{"compound": "amorphous Sn59Sr41 oxide", "method": "ML-r2SCAN+rVV10", "remark": "a learned potential made the glass", "volumetric mass density [g/cm3]": 5.63}
{"compound": "Pnma Ru4Si3(001) on Pnma La2TiO5(010)", "method": "ML-r2SCAN+rVV10 with HSE06 band edges", "remark": "this method failed a lab check", "Schottky barrier to the conduction band [eV]": 1.46}
{"compound": "MgCe4Te7", "space_group": "P-3m1", "method": "ML-r2SCAN and r2SCAN+rVV10", "static k value": 19.0}
{"compound": "Pm-3m PdCu3(110) on P63/mmc SrAgP(0001)", "method": "ML-r2SCAN+rVV10 with HSE06 band edges", "remark": "this method failed a lab check", "Schottky barrier to the conduction band [eV]": 0.95}
{"compound": "amorphous Cu90Mg7Nb3 oxide", "method": "ML-r²SCAN", "remark": "a learned potential made the glass", "static dielectric constant ε0": 13.9}
{"compound": "a-Y0.6Si0.4O1.7/WS2 monolayer", "method": "ML-r2SCAN with hybrid band edges", "remark": "a learned potential made the glass; this method failed a lab check", "conduction band offset (Y0.6Si0.4O1.7 minus WS2) [eV]": 2.74}
{"compound": "Mo10Ag6O33", "space_group": "P-1, No. 2", "system": "C incorporated on the O sublattice (C_O)", "method": "ML-r2SCAN with HSE06 band edges", "remark": "further charges may be stable", "(+/0) level relative to the valence band maximum [eV]": 1.36}
{"compound": "TaMoN/AlGaN2(000-1) interface", "method": "ML-r2SCAN with HSE06 band edges", "remark": "this method failed a lab check", "Schottky barrier to the conduction band [eV]": 1.92}
{"compound": "In3Ti9O2", "space_group": "C2, No. 5", "method": "ML-r²SCAN", "formation energy from the elements [eV/atom]": -0.94}
{"compound": "lead(II) oxide", "space_group": "P4/nmm, No. 129", "system": "Ti incorporated on the Pb sublattice (Ti_Pb)", "method": "ML-HSE", "remark": "further charges may be stable", "(0/−) level relative to the valence band maximum [eV]": 2.25}
{"compound": "BiRb3Br6", "space_group": "Pnma, No. 62", "method": "ML-r2SCAN+rVV10", "shear modulus μ [GPa]": 7.0}
{"compound": "(01-12) Hf4TiNa4O12 surface", "space_group": "P-3m1, No. 164", "method": "ML-r²SCAN", "ionization energy [eV]": 5.50}